Estimates for ideal, clean interfaces

ML-predicted r2SCAN+rVV10 gives R-3m PtCoO2(01-12) on Pmmn Cu3Al(100) a work of separation of 2.46 J/m².

ML-predicted r2SCAN+rVV10 predicts that I4/mmm OsAl2(001) on Pnma Ca2Si(100) has a work of separation of 1.26 J/m².

ML-predicted r2SCAN+rVV10 predicts that the rhombohedral RbLuSe2(10-14)/cubic cesium auride (110) interface has a work of separation of 0.42 J/m².

ML-predicted r2SCAN+rVV10 gives the trigonal titanium ditelluride (0001)/tetragonal cadmium silicon arsenide (110) interface (remark: this method failed a lab check: work of separation) a work of separation of 0.24 J/m².

ML-predicted r2SCAN+rVV10 predicts that the boron nitride (110) (zinc blende type)/lanthanum(001) interface (remark: this method failed its lab check) has a work of separation of 1.73 J/m².

ML-predicted r2SCAN+rVV10 gives the hexagonal scandium diboride (0001)/γ′-Cu3Al(001) interface a work of separation of 3.89 J/m².

ML-predicted r2SCAN+rVV10 predicts that the tetragonal MnPd(101)/hexagonal vanadium diboride (10-12) interface has a work of separation of 3.61 J/m².

ML-predicted r2SCAN+rVV10 predicts that the L12 trinickel silicide (110)/rhombohedral KHoS2(10-14) interface (remark: this method failed a lab check: work of separation) has a work of separation of 1.75 J/m².

ML-predicted r2SCAN+rVV10 predicts that the hexagonal ruthenium(10-10)/CrB-type tantalum monoboride (001) interface has a work of separation of 6.44 J/m².

ML-predicted r2SCAN+rVV10 predicts that the V-terminated cubic perovskite-type SrVO3(001)/palladium(001) interface (remark: this method has passed no lab check, and failed one on pairs that react) has a work of separation of 1.69 J/m².